Machine-learning estimates, not calculations

{"compound": "alpha-Al2O3", "space_group": "R-3c", "system": "complex of Fe at a site normally held by Al and the Be-on-Al substitution at nearest-neighbour separation", "method": "ML-estimated HSE06", "remark": "shallow levels aren't counted", "-1/-2 level relative to the VBM [eV]": 4.77}
{"compound": "4H-SiC", "space_group": "P63mc", "system": "first-neighbour pair formed by the Bi-on-Si substitution and Cl occupying one C site", "method": "ML-HSE06", "remark": "shallow levels aren't counted", "ε(+1/0) above the valence band maximum [eV]": 2.42}
{"compound": "hexagonal La2O3", "space_group": "P-3m1", "system": "Be on La's site next to Mn on La's site", "method": "ML-predicted HSE06", "remark": "shallow levels aren't counted", "energy of the -3/-4 transition above the valence band top [eV]": 5.07}
{"compound": "wurtzite GaN", "system": "C_N-Ca_Ga pair", "method": "estimated HSE06", "remark": "shallow levels aren't counted", "thermodynamic 0/-1 level above the valence band [eV]": 0.84}
{"compound": "germanium", "system": "Se occupying one Ge site next to the S_Ge substitutional defect", "method": "surrogate HSE06", "remark": "shallow levels aren't counted", "+2/0 charge-state transition energy above the VBM [eV]": 0.66}
{"compound": "monoclinic HfO2", "system": "Cu interstitial beside interstitial Co", "method": "ML-estimated HSE06", "remark": "shallow levels aren't counted", "(-1/-2) level measured from the valence band maximum [eV]": 5.26}
{"compound": "2H-WS2", "system": "Ca substituting for W and substitutional Ta on the W site side by side", "method": "ML-HSE06", "remark": "shallow levels aren't counted", "-1/-2 charge-state transition energy above the VBM [eV]": 0.83}
{"compound": "monoclinic ZrO2", "space_group": "P21/c", "system": "extra Zr atom between lattice sites immediately neighbouring Ca occupying one Zr site", "method": "ML-predicted HSE06", "remark": "shallow levels aren't counted", "+2/+1 thermodynamic level (from VBM) [eV]": 3.7}
{"compound": "2H-AlN", "system": "nearest-neighbor pair of the N vacancy and Si at a N site", "method": "surrogate HSE06", "remark": "shallow levels aren't counted", "transition level above valence band (+3/+2) [eV]": 0.72}
{"compound": "BN", "space_group": "F-43m", "system": "Ca on B's site next to Re on B's site", "method": "ML-estimated HSE06", "remark": "shallow levels aren't counted", "transition level above valence band (+2/+1) [eV]": 0.18}
{"compound": "hafnon, HfSiO4", "system": "C on Si's site next to F on O's site", "method": "ML-HSE06", "remark": "shallow levels aren't counted", "energy of the +2/+1 transition above the valence band top [eV]": 0.19}
{"compound": "alpha-quartz SiO2", "space_group": "P3221", "system": "complex of one C atom in place of a host O atom and an interstitial Li atom at nearest-neighbour separation", "method": "estimated HSE06", "remark": "shallow levels aren't counted", "energy of the +2/+1 transition above the valence band top [eV]": 1.26}